Machine-learning estimates for known or invented materials (not first-principles results)

crystal  symmetry  functional  remark  result
orthorhombic Ca3MoN4  #62  ML-r2SCAN, of the electrons alone, at long wavelengths  -  n_max − n_min 0.055
cubic Hf3Te  #221  ML-DFT-r2SCAN  -  average volume per atom 21.5 Å³ per atom
orthorhombic Sr2GaAs2  #36  ML-r2SCAN+rVV10  -  crystal binding energy relative to isolated atoms 3.66 eV/atom
tetragonal K3LaIr8Zn4Ge8  #99  ML-DFT-r2SCAN  -  net magnetic moment μ 0.000 μB/atom
(10-1)-oriented monoclinic Mg16SeS7O8 surface  #11  ML-DFT-r2SCAN  -  E − E_VBM of occupied surface states 0.197 eV
TaN(10-10) (P-6m2)/AlF3(10-14) stack  -  ML-r2SCAN+rVV10 with HSE06 band edges  this method failed a lab check  p-type barrier height 6.35 eV
triclinic Ba4CrOsRhO11  #2  ML-DFT-r2SCAN  -  E(VB) − E(VB−1) in the spin channel of the valence-band maximum 0.056 eV
hexagonal La3OsIr2In3  #189  ML-DFT-r2SCAN  -  cohesion energy calculated with SO coupling 4.86 eV/atom
triclinic Ba2Na2SrCr2As2O15  #2  ML-DFT-r2SCAN  -  estimated derivative of the band gap with respect to ln V 0.00 eV
Zn7Bi3P3Pd7  P2/c  ML-DFT-r2SCAN  -  rms Fermi velocity ⟨v_F²⟩^(1/2) 5.27 ×10⁵ m/s
Sn6AgGa  I4/mmm  ML-DFT-r2SCAN  -  reflectance at the dip minimum 76.8 %
triclinic C15H15FN2O2  #2  ML-r2SCAN+rVV10  -  formation enthalpy with spin-orbit coupling -0.23 eV/atom